Machine-learning estimates, not calculations

hexagonal GaN, Ag–Hf defect pair (AgGa–HfGa)
functional: estimated hybrid DFT (HSE06)
pair binding energy for (Ag_Ga–Hf_Ga)^-1 from Ag_Ga^-2 + Hf_Ga^+1 (> 0 is attractive): 1.07 eV

ferroelectric orthorhombic HfO2, Ag–C defect pair (Ag_Hf–C_i)
functional: surrogate hybrid DFT (HSE06)
pair binding energy for neutral pair from neutral constituents (> 0 is attractive): 7.23 eV

corundum (Al2O3), aluminum divacancy (VAl–VAl)
functional: ML-hybrid DFT (HSE06)
pair binding energy for (V_Al–V_Al)^-6 from V_Al^-3 + V_Al^-3 (> 0 is attractive): -2.18 eV

c-Si, B–Pd defect pair (BSi–PdSi)
functional: surrogate hybrid DFT (HSE06)
pair binding energy for E_F = E_v + E_g/2 (> 0 is attractive): 0.23 eV

monoclinic Ga2O3, Mo–Si defect pair (MoGa–SiGa)
functional: ML-predicted hybrid DFT (HSE06)
pair binding energy for (Mo_Ga–Si_Ga)^+1 from Mo_Ga^0 + Si_Ga^+1 (> 0 is attractive): 0 eV